In place of calculations or measurements, all entries below give a machine-learned model's estimate of what the named method would yield. Some random noise has been added.

Applied to the Cr-O pair (Cr_{i}–O_{i}) in boron nitride (BN) (F-43m, No. 216), ML-estimated HSE06 hybrid DFT gives the Eb (energy released on pairing) for neutral defects as 4.08 eV.
Note on vanadium at an interstitial site at the interface between Mo3Ga and Si(111) (remark: an idealized interface): segregation energy (dopant energy at the best interface site minus that inside the semiconductor) with ML-estimated r2SCAN meta-GGA is about -2.5 eV.
Note on an interstitial oxygen atom bound to the In4V complex in diamond cubic Si (Fd-3m) (remark: all defects neutral): interstitial-to-cluster binding energy with ML-estimated HSE06 hybrid DFT is 1.41 eV.
Entry for C49-structured TiSi2(111) covered first with boron at an areal density of 8.7 nm^-2 and then with Au(111) (remark: not checked against measurements): ML-estimated r2SCAN meta-GGA interfacial work of separation (both surfaces relaxed, impurity retained by the one that binds it more strongly) = 1.0 J/m^2.
For reference, the ML-estimated r2SCAN meta-GGA segregation energy (dopant energy at the best interface site minus that inside the semiconductor) for the P_Si substitutional defect at the boundary between Si(110) and a film of ZrW2 (remark: an idealized interface) is -1.2 eV.
Entry for a single aluminum atom replacing Ge placed at the Hf2Si-on-Ge(001) interface (remark: an idealized interface): ML-estimated r2SCAN meta-GGA segregation energy (best interface site versus semiconductor bulk, negative values favour pile-up) = -1.0 eV.
For the (Te$_{\mathrm{S}}$ + Ca$_{\mathrm{Mo}}$) complex in 2H-moly disulfide (P6$_{3}$/mmc, hexagonal), the binding energy of the complex (neutral defects, positive if bound) expected from ML-estimated HSE06 hybrid DFT is 0.47 eV.
In ML-estimated HSE06 hybrid DFT, the binding energy (positive if they attract) (between neutral defects) associated with the complex formed by the Ti vacancy and the Cu interstitial in anatase titania is 4.9 eV.
Estimated work of adhesion (energy per area to part the interface into relaxed surfaces, leaving the impurity where the energy is lower) for TaB(111) coated with Zn(0001), with sulfur at a coverage of 0.14 ML at the boundary (remark: not checked against measurements) (ML-estimated r2SCAN meta-GGA): 1.5 J/m^2.
